Approximate values from a learned model for real and hypothetical materials (not first-principles results):

ML-r²SCAN run on Ba5Rh2In (space group No. 140) finished: stiffness coefficient c33 = 34 GPa
ML-r²SCAN run on BiF3 (space group No. 191) finished: optical polarizability = 5.84 Å³ per formula unit
ML-r²SCAN run on NaLi2Al2(BO3)3 (space group P2/c) finished: average energy of the polar longitudinal-optic modes = 72.7 meV
ML-HSE06 run on Sr2AgInP2H2 (space group No. 53) finished: predicted smallest valence-to-conduction band separation at the same k-point = 1.67 eV
ML-r2SCAN with HSE06 band edges run on Ga2O3 (space group R-3c), interstitial H, in the growth that favours it most (remark: further charges may be stable) finished: energy of formation for net charge 0 with the electron chemical potential at the VBM = 2.84 eV
ML-r²SCAN run on Y3Mg3CuPd2 (space group No. 71) finished: λ × ρ_0 = 15.8 ×10⁻¹⁶ Ω m²
ML-r2SCAN + spin-orbit coupling run on PtGeTe (space group P213) finished: energy separation of the spin-split valence bands = 90.79 meV
ML-r2SCAN+U run on SrIn2TiO6 (space group R3), at 300 K finished: volumetric heat capacity at constant volume = 2.53 MJ/(m³ K)